Surrogate-model predictions

With estimated r2SCAN+rVV10, we obtain for C2/m CuAl(001) on P213 CoSi(100) a work of separation W$_{sep}$ of 2.85 J/m^2.
With estimated r2SCAN+rVV10, we obtain for the hexagonal AlN(0001)B/SiC(111)B (F$\bar{4}$3m) interface a work of separation W$_{sep}$ of 3.9 J/m^2.
With estimated r2SCAN+rVV10, we obtain for the trigonal CaO$_2$H$_2$(0001)/cubic SrCl$_2$(111) interface a work of separation W$_{sep}$ of 0.22 J/m^2.
With estimated r2SCAN+rVV10, we obtain for P6/mmm AlB2(10-11) on Pnnm CaCl2(010) (remark: this method failed a lab check: work of separation) a work of separation W$_{sep}$ of 0.43 J/m^2.
With estimated r2SCAN+rVV10, we obtain for the cubic Ir$_3$Ge$_7$(110)/hexagonal C(0001) interface a work of separation W$_{sep}$ of 0.44 J/m^2.
With estimated r2SCAN+rVV10, we obtain for the trigonal TiTe$_2$(0001)/orthorhombic Ag$_2$SO$_4$(001) interface (remark: this method failed a lab check: work of separation) a work of separation W$_{sep}$ of 0.4 J/m^2.
Calculations on the hexagonal CrSb(0001)/trigonal BaMg$_2$Sb$_2$(0001) interface with estimated r2SCAN+rVV10 (remark: this method failed a lab check: work of separation) yield a work of separation W$_{sep}$ of 1.18 J/m^2.
With estimated r2SCAN+rVV10, we obtain for the monoclinic MoO$_2$(10$\bar{1}$)/tetragonal FePd(101) interface a work of separation W$_{sep}$ of 1.73 J/m^2.
With estimated r2SCAN+rVV10, we obtain for Fm-3m NaI(100) on R-3m RbLaS2(10-14) a work of separation W$_{sep}$ of 0.51 J/m^2.
With estimated r2SCAN+rVV10, we obtain for the rhombohedral NiS(02$\bar{2}$1)/rhombohedral Bi$_2$Se$_3$(0001) interface (remark: this method failed a lab check: work of separation) a work of separation W$_{sep}$ of 0.43 J/m^2.
With estimated r2SCAN+rVV10, we obtain for the cubic Ge(100)/orthorhombic Sr$_2$Nb$_2$O$_7$(010) interface a work of separation W$_{sep}$ of 0.5 J/m^2.
Calculations on the cubic ZrRu(110)/orthorhombic LaGaO$_3$(001) interface with estimated r2SCAN+rVV10 (remark: this method failed a lab check: work of separation) yield a work of separation W$_{sep}$ of 2.63 J/m^2.
Calculations on the tetragonal Hf$_3$Te$_2$(001)/orthorhombic LaRh(111) interface with estimated r2SCAN+rVV10 yield a work of separation W$_{sep}$ of 0.99 J/m^2.
With estimated r2SCAN+rVV10, we obtain for the calcite-type MgCO$_3$(10$\bar{1}$4)–La(001) interface (remark: this method failed a lab check: a work of adhesion's change between two substrates) a work of separation W$_{sep}$ of 0.61 J/m^2.
With estimated r2SCAN+rVV10, we obtain for the marcasite-type NiSb$_2$(101)/tetragonal TiAlN$_2$(001) [rock salt (100)] interface a work of separation W$_{sep}$ of 1.53 J/m^2.
With estimated r2SCAN+rVV10, we obtain for the tetragonal BaTe$_3$(100)/triclinic Bi$_4$O$_7$(010) interface a work of separation W$_{sep}$ of 0.33 J/m^2.